Estimates from a network trained on simulations for known or invented materials (not calculations).

Calculations on CrO3 (P31m) with ML-r²SCAN yield an ε$_∞$ of 4.39. With ML-PBE0, we obtain for TaSc$_2$NaO$_6$ (R$\bar{3}$) an ε$_∞$ of 3.31. With ML-HSE06, we obtain for TiAl$_2$MnO$_6$ (R3) an ε$_∞$ of 4.16. With ML-HSE06, we obtain for SmKP$_2$S$_6$ (P2$_1$) an ε$_∞$ of 4.48. With ML-r²SCAN, we obtain for C$_7$H$_7$BrO (P2$_1$) an optical dielectric constant calculated with r2SCAN of 2.93. Calculations on IrPO$_4$ (I4$_1$md) with ML-PBEsol+U yield an ε$_∞$ of 6.34. Calculations on MgSeO$_3$ (P1) with ML-HSE06 yield an ε$_∞$ of 2.96. With ML-r²SCAN, we obtain for Cr$_2$SiSe$_5$ (P$\bar{1}$) an optical dielectric constant calculated with r2SCAN of 9.2.